Estimates for ideal, clean interfaces

formula; theory; remark; W_sep [J/m2]
hexagonal Nb3Se4(10-10) on a cubic ZnSe(110) substrate; surrogate r2SCAN+rVV10; this method failed a lab check: work of separation; 0.8